Estimates only: a machine-learned model predicted what each named method would give, and no value below is a calculation or measurement. Some random noise has been added.

For Cu(111) on rock salt-structured TiN(110) with carbon at 11.1 atoms per nm² between them (remark: not checked against measurements), surrogate r2SCAN gives the relaxed separation work (lower of the values for leaving the impurity on the film or on the substrate) as about 1.93 J/m².
The table lists the surrogate HSE06 stepwise interstitial binding energy for an extra hafnium atom between lattice sites held at a single Sb4V defect in diamond cubic Si (Fd-3m) (remark: all defects neutral) as 1.37 eV.
When the Sb–Re complex (Sb_S–Re_Mo) in molybdenite (molybdenum disulfide) (P6₃/mmc, #194) is treated with surrogate HSE06, the pairing energy (positive if bound) for neutral pair from neutral constituents is 0.5 eV.
Surrogate r2SCAN puts the dopant segregation energy (best interface site relative to the semiconductor interior, negative if the interface is preferred) for the Mg/Ge(001) interface with the Ni_i defect (remark: an idealized interface) at -2.04 eV.
Within surrogate r2SCAN, the minimum segregation energy (interface minus semiconductor interior, at the most favourable site) for interstitial tantalum at the interface of TiAl3 on Si(001) (remark: an idealized interface) comes to -1.8 eV.
The interstitial trapping energy (energy before capture minus energy after, neutral charge states throughout) that surrogate HSE06 assigns to the manganese interstitial attached to a vacancy whose nearest neighbours include two P in diamond cubic Si is 3.47 eV.
Next is the Pd-Ti pair (Pd_i–Ti_i) in Ge, where surrogate HSE06 puts the pair binding energy (isolated defects minus complex) for neutral pair from neutral constituents at 1.39 eV.
Turning to the silicon vacancy paired with niobium substituting for silicon (V_Si–Nb_Si) in zinc-blende SiGe (an ordered alloy), the surrogate HSE06 binding energy (positive = bound) for neutral defects amounts to about 2.86 eV.
Density functional theory with surrogate HSE06 puts the interstitial detachment energy (cost of moving the added interstitial far from the cluster, all species neutral) for interstitial tantalum trapped by a complex of one vacancy and four Be on adjoining lattice sites in diamond cubic Si at about 2.7 eV.
When niobium at an interstitial site at the plane of contact between Rh2Sb and Si(110) (remark: an idealized interface) is treated with surrogate r2SCAN, the bulk-to-interface transfer energy (dopant energy at the best interface site minus that in the semiconductor) is -2.20 eV.
Based on surrogate HSE06, the binding energy E_b (positive means attraction) for neutral defects for a pair made of a Zr-for-Ti substitution and Al in an interstitial position in anatase TiO₂ (I4₁/amd) is estimated at 0.54 eV.
With surrogate r2SCAN, the minimum segregation energy (interface minus semiconductor interior, at the most favourable site) for interstitial gold at the interface of Pd (fcc) on Si(111) (remark: an idealized interface) is -2.1 eV.
Result for an interstitial zirconium atom where Ta meets Ge(001) (remark: an idealized interface), surrogate r2SCAN level, dopant segregation energy (best interface site relative to the semiconductor interior, negative if the interface is preferred): -2.3 eV.
For the Cr_i defect located at the Si(111)/ScPt3 (relaxed from COD 1523300) boundary (remark: an idealized interface), surrogate r2SCAN gives the segregation energy per atom (most stable interface position minus a position inside the semiconductor) as about -1.7 eV.
Entry for a B–La defect pair (BSi–LaGe) in zinc-blende Si₀.₅Ge₀.₅ (alloy in an ordered configuration): surrogate HSE06 pairing energy for neutral defects (positive if bound) = 0.8 eV.
The surrogate r²SCAN+rVV10 functional places the relaxed work of adhesion for Sb(0001) on fluorite-structured SrF2(111) with 3.1 nitrogen atoms per square nanometre between them (remark: this method failed a lab check: a work of adhesion's change between two substrates) at about 0.1 J/m².
For reference, the surrogate r2SCAN interface segregation energy (lowest-energy interface site minus semiconductor bulk site) for the tantalum interstitial at the plane of contact between Mg (hcp) and Ge(001) (remark: an idealized interface) is -2.6 eV.
